Surrogate-model predictions

HfIr₃ (110) (Pm3̄m)/ScPd₃ (100) (Pm3̄m) junction by ML-estimated r²SCAN+rVV10 -> work of separation 4.77 J/m²
PrPt₂ (110) (Fd3̄m)/TaN (101̄1) (P6̄2m) junction by ML-estimated r²SCAN+rVV10 -> work of separation 2.95 J/m²
Cu (100) (Fm3̄m)/YB₂ (101̄0) (P6/mmm) junction by ML-estimated r²SCAN+rVV10 -> work of separation 4.02 J/m²
Cu₁₅Si₄ (110) (I4̄3d)/Co₂AlSi₂ (112̄0) (P3̄m1) junction by ML-estimated r²SCAN+rVV10 -> work of separation 3.12 J/m²
Pb (111) in contact with TiSi (001) by ML-estimated r²SCAN+rVV10 (remark: this method has passed no lab check, and failed one on pairs that react) -> work of separation 1.41 J/m²
Fm-3m Rh(110) on Fm-3m PtSn2(110) by ML-estimated r²SCAN+rVV10 -> work of separation 3.35 J/m²
MoO₂ (001) (P4₂/mnm)/BaS₃ (001) (P4̄2₁m) junction by ML-estimated r²SCAN+rVV10 (remark: this method failed a lab check: work of separation) -> work of separation 1.32 J/m²
Ni₅Ge₃ (110) (C2)/Pd (100) (Fm3̄m) junction by ML-estimated r²SCAN+rVV10 -> work of separation 3.76 J/m²
PbClF (001) (P4/nmm)/SrAs (101̄0) (P6̄2m) junction by ML-estimated r²SCAN+rVV10 -> work of separation 0.94 J/m²
Pm-3m FeNi3(111) on R-3c RhF3(0001) by ML-estimated r²SCAN+rVV10 (remark: this method failed a lab check: work of separation) -> work of separation 2.21 J/m²
PtAl (100) (P2₁3)/SrPd₂ (100) (Fd3̄m) junction by ML-estimated r²SCAN+rVV10 -> work of separation 2.4 J/m²
BaPbO₃ (110) (Imma)/Cu₂O (111) (Pn3̄m) junction by ML-estimated r²SCAN+rVV10 -> work of separation 1.56 J/m²